Estimates from a network trained on simulations for known or invented materials (not simulated directly)

[ML-r2SCAN+rVV10] Cu₂AgP₂ in P1̄: plasma frequency = 3.2 eV
[ML-r²SCAN] NbNi₆Te₅ in P2/m: plasma frequency = 2.5 eV
[ML-r²SCAN] Pd₄Pt₅Zn in P4/mmm: plasma frequency = 6.1 eV
[ML-r²SCAN] Ta4Cr3Fe in P-4: plasma frequency = 3.6 eV
[ML-r2SCAN, from the Fermi surface] Nb7CrSn8Se2S14 in P63/mmc: mean plasma frequency = 2.3 eV
[ML-r²SCAN] CaZrAgZn in F-43m: plasma frequency = 4.1 eV
[ML-r2SCAN+rVV10] Sb₃SeS₃ in P2₁/m: plasma frequency = 3.6 eV
[ML-r²SCAN] Sc2Al2AgPt3Rh4 in Amm2: plasma frequency = 4.0 eV
[ML-r2SCAN+rVV10] GaCr₂Te₄ in Fd3̄m: plasma frequency = 2.0 eV
[ML-r2SCAN+rVV10] YTe₂ in P4/nmm: plasma frequency = 4.9 eV
[ML-r²SCAN] ScZr2Cu2 in I4/mmm: plasma frequency = 3.7 eV
[ML-r2SCAN+rVV10] BiAl₂O₅ in P4/mmm: plasma frequency = 2.8 eV
[ML-r²SCAN] CaPt₂Ga₂ in P2₁/m: plasma frequency = 4.4 eV
[ML-r²SCAN] Zr₅Ni in Amm2: plasma frequency = 2.8 eV
[ML-r²SCAN] Mg₂Rh₄Cu₂B in I4/mmm: plasma frequency = 4.5 eV
[ML-r²SCAN] ScPdZnGa in F4̄3m: plasma frequency = 5.2 eV
[ML-r²SCAN] Ba₈RhAu₂Ga in Cmmm: plasma frequency = 1.8 eV
[ML-r²SCAN] Y2Cu4GeGa3 in P-4m2: plasma frequency = 5.5 eV
[ML-r²SCAN] HfMg₁₀Ag₇As₂ in P4/nmm: plasma frequency = 4.3 eV
[ML-r²SCAN] Sc₅Bi₁₅N₁₂O₈ in P6̄: plasma frequency = 2.7 eV
[ML-r²SCAN] Pt₄Ru₃La in Pmmm: plasma frequency = 4.4 eV
[ML-r²SCAN] Ta₂Fe₃Ir₄ in Immm: plasma frequency = 3.6 eV
[ML-r²SCAN] Ca₄Mg₃Ga₄Ag₄Rh in C2/c: plasma frequency = 3.6 eV
[ML-r²SCAN] Ag₄AuCu₅ in P4/mmm: plasma frequency = 8.1 eV